Estimated by a model fitted to DFT

{"formula": "monoclinic zirconium dioxide", "case": "vacancy-mediated iron diffusion on the zirconium sublattice, neutral", "xc": "ML-estimated DFT-HSE06", "migration barrier [eV]": 3.08}
{"formula": "4H-silicon carbide", "case": "defect pair of a vanadium dopant on a carbon site and a palladium dopant on a carbon site", "xc": "ML-DFT-HSE06", "binding energy (positive if they attract) (Pd_C(-1) + vanadium_C(0) → Pd_C–vanadium_C(-1)) [eV]": 1.02}
{"formula": "c-indium(III) oxide", "case": "defect pair of a hafnium dopant on an indium site and a calcium dopant on an indium site", "xc": "estimated DFT-HSE06", "remark": "shallow levels aren't counted", "transition level above valence band (+1/0) [eV]": 0.32}
{"formula": "α-quartz silica", "case": "interstitial copper diffusion, neutral", "xc": "ML-estimated DFT-HSE06", "migration barrier [eV]": 0.1}